Values estimated by a neural network for known or invented materials.

formula; symmetry; case; functional; κ_lat [W/m-K]
Rb2PtN2; Immm; T = 300 K; ML-r2SCAN+rVV10; 4.9